compound  space group  method  hole mass [m_e]
Tl₄Sb₄TeS₇  R3m  ML-r²SCAN  0.36
LuNb₃In₁₀Bi₈O₃₆  P1  ML-r²SCAN  5.2
Ca₅ZnO₆  Pmm2  ML-r²SCAN  2.42
Fr₃CoH₆  P2₁/m  ML-r²SCAN  36
CaNbSbO6  P-31c  ML-r²SCAN  6.0
BaSrTeSe₅  P3m1  ML-r2SCAN+rVV10  0.76
AuGeI₅  C2/c  ML-r2SCAN+rVV10  1.43
hafnium germanate  Cmmm  ML-r²SCAN  1.70